Approximate values from a learned model for materials that may not exist:

[ML-HSE06] orthorhombic K2C2O4 (021) surface (Pbam, No. 55), from the bulk band edges: electron affinity = 1.68 eV
[ML-r2SCAN] trigonal Pd5CoGaIn (P-31m, No. 162): rms Fermi velocity = 4.99 ×10⁵ m/s
[ML-r²SCAN+rVV10] orthorhombic Al3Ge3Ru2Rh4 (Fdd2, No. 43): states at Fermi level = 0.318 per eV per atom
[ML-r²SCAN shifted to the HSE06 gap] triclinic Pb2V3HfLi9O18 (P1, No. 1): efficiency of an ideal solar cell 0.5 μm thick by direct absorption = 0.2 %